Estimated by a model fitted to DFT

{"formula": "ZrRh₃(110) (Pm-3m) on CdTe(110) (F-43m)", "xc": "estimated r2SCAN+rVV10", "remark": "this method failed a lab check: work of separation", "W_sep [J m-2]": 2}